1. orthorhombic lanthanum aluminum oxide (LaAlO3) in Pnma, (001) surface, from the bulk band edges: ML-r2SCAN meta-GGA conduction band minimum below the vacuum level 1.9 eV